ML-r²SCAN+rVV10 with HSE06 band edges gives a cubic SrPd2(110) contact to SiO2(001) [P41212] (remark: this method failed a lab check) an electron Schottky barrier of 2.46 eV. ML-r²SCAN+rVV10 with HSE06 band edges gives a hexagonal LaCu2(10-11) contact to tetragonal Sr2TiO4(001), lattice match 2 (remark: this method failed a lab check) an electron Schottky barrier of 0.01 eV. ML-r²SCAN+rVV10 with HSE06 band edges gives a hexagonal Zn(0001) contact to rhombohedral KLaTe2(01-12), lattice match 2 (remark: this method failed a lab check) an electron Schottky barrier of 0.57 eV. ML-r²SCAN+rVV10 with HSE06 band edges gives an AlB2-type YSi2(10-10) contact to tetragonal ZnGa2S4(100) (remark: this method failed a lab check) an electron Schottky barrier of 1.44 eV. ML-r²SCAN+rVV10 with HSE06 band edges gives a hexagonal NiSb(10-10) contact to rhombohedral AgScO2(01-12) (remark: this method failed a lab check) an electron Schottky barrier of 1.67 eV. ML-r²SCAN+rVV10 with HSE06 band edges predicts that a tetragonal Pd4Se(100) contact to PbO2(110) [P42/mnm], lattice match 3 (remark: this method failed a lab check) has an electron Schottky barrier of -0.77 eV. ML-r²SCAN+rVV10 with HSE06 band edges gives P21/m MoTe2(001) on Pm-3m UO3(100) (remark: this method failed a lab check) an electron Schottky barrier of 0.50 eV. ML-r²SCAN+rVV10 with HSE06 band edges gives P4132 Ta3Al2C(100) on P21 HfZrO4(102) [ferroelectric hafnia (210)] (remark: this method failed a lab check) an electron Schottky barrier of 1.42 eV. ML-r²SCAN+rVV10 with HSE06 band edges gives Pm-3n Nb3Sn(110) on R-3m BaSiF6(11-20) (remark: this method failed a lab check) an electron Schottky barrier of 3.00 eV. ML-r²SCAN+rVV10 with HSE06 band edges gives P63/mmc TaS2(0001) on Fm-3m ZrO2(111) (remark: this method failed a lab check) an electron Schottky barrier of 3.43 eV. ML-r²SCAN+rVV10 with HSE06 band edges predicts that a monoclinic TiO(001) contact to monoclinic Li3TaO4(001) (remark: this method failed a lab check) has an electron Schottky barrier of 1.19 eV. ML-r²SCAN+rVV10 with HSE06 band edges predicts that Pm-3m Pd3Sn(100) on P-31m CaSb2O6(10-12) (remark: this method failed a lab check) has an electron Schottky barrier of 1.23 eV. ML-r²SCAN+rVV10 with HSE06 band edges gives a cubic VH2(110) contact to monoclinic BaTi2O5(001) (remark: this method failed a lab check) an electron Schottky barrier of 0.34 eV. ML-r²SCAN+rVV10 with HSE06 band edges predicts that Pm-3m CoAl(111) on Pnma YF3(111) (remark: this method failed a lab check) has an electron Schottky barrier of 3.26 eV. ML-r²SCAN+rVV10 with HSE06 band edges predicts that a cubic LaSn3(111) contact to rhombohedral ZnTiO3(10-14) (remark: this method failed a lab check) has an electron Schottky barrier of 0.87 eV. ML-r²SCAN+rVV10 with HSE06 band edges gives I41md NbAs(101) on F-43m NbRuSb(110) (remark: this method failed a lab check) an electron Schottky barrier of 0.33 eV.